Predictions of a model fitted to DFT for materials that may not exist (not calculations).

We ran ML-r2SCAN shifted to the HSE06 gap on LaSTaO$_{6}$ (space group No. 33) and found that its long-wavelength refractive index is 1.98.
We ran ML-r²SCAN on La2NiPt12 (space group P4/nbm) and found that its ε$_{2}$ at 1.25 eV excluding the intraband (Drude) term is 40.0.
When InGaS3 (space group C2/m) is calculated with ML-r2SCAN+rVV10, the Debye temperature θ$_{D}$ from the average phonon frequency is 402 K.
We ran ML-r²SCAN on Al$_{12}$GdO$_{19}$ (space group No. 186) and found that its magnetization M is 0.157 μ_B/atom.